Neural-network predictions (not first-principles results)

ML-r2SCAN+rVV10 run on Sr3Au3Bi4 (P42/ncm) finished: Young's modulus = 53 GPa